compound & space group & method & estimated band gap [eV] \\
\hline
K2NaGaO3 & No. 174 & ML-GW (G0W0 from r2SCAN) & 5.18 \\